At the ML-r2SCAN+rVV10 with HSE06 band edges level, a cubic BeS (110)/orthorhombic SrN₆ (011) stack, coincidence cell 3 shows an E_v(BeS) - E_v(SrN₆) of 1.1 eV.

At the ML-r2SCAN+rVV10 level, P4/mmm TaRu(110) on P-4m2 Ga2AsP(001) [zincblende (100)] (remark: this method failed a lab check) shows a work of separation W_sep of 2.8 J m⁻².

According to ML-r2SCAN+rVV10 with HSE06 band edges, Mg vacancy in CdMgTe2 in I-42d (remark: further charges may be stable) has a (0/-) thermodynamic transition level above the valence band edge of 0.8 eV.

At the ML-DFT-r2SCAN level, crystalline Ta3MoN4 on amorphous ZrO2 with 4.5 O/nm² between them (remark: a learned potential made the glass; this method failed a lab check) shows a metal gate effective work function of 4.5 eV.

At the ML-r2SCAN+U level, La₂Sc₃V₆CuO₂₄ in P1̄, no. 2 (remark: without LO-TO splitting) shows a highest Γ-point phonon frequency of 969 1/cm.

According to an ML model of the study of adsorption in HSE06+D4 (starting from r2SCAN's structures), the (112̄0) face of Pd in P6₃/mmc, no. 194 has a ΔE_ads(CO) at the HSE06-D4 level of -2.2 eV.

At the ML-DFT-r2SCAN level, MgAlGe (magnesium aluminum germanide) in P4/nmm, no. 129 shows a Drude plasma energy ħΩ_p of 5.7 eV.

At the ML-r2SCAN+rVV10 with HSE06 band edges level, Pm-3m FeCo(110) on P4/nmm WO3(001) (remark: this method failed a lab check) shows a Φ_Bn of -0.8 eV.

At the ML-r2SCAN+U+rVV10 level, the (001) face of Y₂O₃(OH)₂ in C2/m, no. 12 (from the bulk band edges) shows a valence band maximum below the vacuum level of 4.9 eV.

According to ML-r2SCAN+rVV10, a bilayer of Ta₂AgS₄ (remark: this method failed a lab check) has an ideal work of separation of 0.40 J m⁻².

At the ML-DFT-r2SCAN level, CoAg₉Pd₆ intermetallic in P6̄2m, no. 189 shows an estimated VBM–CBM gap of 0.0 eV.

According to ML-r2SCAN, quasi-harmonic to first order, Bi2MgO4 in Fd-3m has a direction-averaged linear expansion coefficient α_L(300 K) computed with the r2SCAN functional of 8 10⁻⁶/K.